Estimated by a model fitted to DFT

wurtzite GaN (P63mc), Y on Ga's site next to interstitial Mn
functional: ML-predicted HSE06
binding energy (positive if they attract) (Y_Ga(0) + Mn_i(0) → Y_Ga–Mn_i(0)): 0.25 eV

alpha-quartz silicon dioxide, Hf_Si–K_Si complex
functional: estimated HSE06
binding energy (positive if they attract) (Fermi level at mid-gap): 0.43 eV

α-quartz germanium oxide, Mg_Ge–C_i complex
functional: estimated HSE06
binding energy (positive if they attract) (Fermi level at mid-gap): 4.23 eV

3C-silicon carbide, Ag_Si–Cr_Si complex
functional: ML-predicted HSE06
binding energy (positive if they attract) (Fermi level at mid-gap): 0.72 eV

monoclinic HfO2 (P21/c), As on O's site next to Si on Hf's site
functional: ML-estimated HSE06
binding energy (positive if they attract) (As_O(+5) + Si_Hf(0) → As_O–Si_Hf(+5)): 3.03 eV

zinc-blende gallium(III) arsenide (F-43m), Cu_Ga–Mg_Ga complex
functional: surrogate HSE06
binding energy (positive if they attract) (Cu_Ga(0) + Mg_Ga(-1) → Cu_Ga–Mg_Ga(-1)): 0.07 eV

cubic carbon (Fd-3m), N_C–Na_i complex
functional: ML-HSE06
binding energy (positive if they attract) (N_C(-1) + Na_i(+1) → N_C–Na_i(0)): 2.7 eV

wurtzite zinc(II) oxide, Sn_Zn–Li_i complex
functional: ML-predicted HSE06
binding energy (positive if they attract) (Sn_Zn(+1) + Li_i(+1) + e⁻ → Sn_Zn–Li_i(+1)): 0.06 eV

c-silicon, Cu_i–Li_i complex
functional: ML-HSE06
binding energy (positive if they attract) (Fermi level at mid-gap): -0.23 eV

rutile stannic oxide (P42/mnm), In_Sn–Lu_Sn complex
functional: ML-HSE06
binding energy (positive if they attract) (In_Sn(-1) + Lu_Sn(-1) → In_Sn–Lu_Sn(-2)): -0.39 eV

cubic BAs (F-43m), Ta on B's site next to interstitial H
functional: estimated HSE06
binding energy (positive if they attract) (Ta_B(+1) + H_i(-1) → Ta_B–H_i(0)): 1.28 eV

rock-salt magnesia, Be_Mg–Sb_Mg complex
functional: ML-estimated HSE06
binding energy (positive if they attract) (Be_Mg(0) + Sb_Mg(-1) → Be_Mg–Sb_Mg(-1)): 1.01 eV

hexagonal lanthanum(III) oxide (P-3m1), Mg_La–H_i complex
functional: ML-HSE06
binding energy (positive if they attract) (Fermi level at mid-gap): 0.65 eV

2H-tungsten diselenide (P63/mmc), C_W–N_i complex
functional: ML-HSE06
binding energy (positive if they attract) (C_W(-1) + N_i(+1) → C_W–N_i(0)): 2.23 eV

wurtzite beryllia, Ti_Be–W_Be complex
functional: ML-HSE06
binding energy (positive if they attract) (between neutral defects): 1.27 eV

alpha-aluminium oxide, Mn_Al–O_i complex
functional: estimated HSE06
binding energy (positive if they attract) (between neutral defects): 0.84 eV

bixbyite indium sesquioxide, F_O–O_i complex
functional: ML-estimated HSE06
binding energy (positive if they attract) (between neutral defects): 0.34 eV

wurtzite AlN (P63mc), Fe on Al's site next to In on Al's site
functional: ML-HSE06
binding energy (positive if they attract) (Fermi level at the valence band's top): 0.04 eV

β-gallia, Li_Ga–Co_i complex
functional: ML-HSE06
binding energy (positive if they attract) (Li_Ga(-2) + Co_i(+1) → Li_Ga–Co_i(-1)): 1.58 eV

tetragonal stannous oxide, K_Sn–P_O complex
functional: ML-HSE06
binding energy (positive if they attract) (between neutral defects): 0.56 eV

monoclinic ZrO2 (P21/c), P on O's site next to a vacancy of Zr
functional: surrogate HSE06
binding energy (positive if they attract) (P_O(+3) + v_Zr(-4) → P_O–v_Zr(-1)): 5.05 eV

cubic scandium(III) oxide (Ia-3), B_Sc–N_O complex
functional: ML-HSE06
binding energy (positive if they attract) (B_Sc(+1) + N_O(+4) → B_Sc–N_O(+5)): 2.13 eV

zinc-blende indium(III) phosphide, Al_In–S_P complex
functional: ML-HSE06
binding energy (positive if they attract) (Al_In(0) + S_P(+1) → Al_In–S_P(+1)): -0.06 eV

tetragonal hafnium orthosilicate (I41/amd), Ga_O–V_O complex
functional: ML-predicted HSE06
binding energy (positive if they attract) (between neutral defects): 2.05 eV

HfZrO4 (Pc), interstitial Be next to interstitial K, an ordered alloy
functional: ML-HSE06
binding energy (positive if they attract) (Be_i(-2) + K_i(0) → Be_i–K_i(-2)): 0.8 eV

monoclinic IGZO (P2/m), Al_In–Al_Zn complex, atomically ordered alloy
functional: ML-estimated HSE06
binding energy (positive if they attract) (Al_In(0) + Al_Zn(+1) → Al_In–Al_Zn(+1)): -0.01 eV

zinc-blende GaP (F-43m), F on P's site next to Si on Ga's site
functional: surrogate HSE06
binding energy (positive if they attract) (F_P(+2) + Si_Ga(+1) → F_P–Si_Ga(+3)): -0.52 eV

hexagonal boron nitride, Si_B–Na_i complex
functional: ML-predicted HSE06
binding energy (positive if they attract) (between neutral defects): 3.01 eV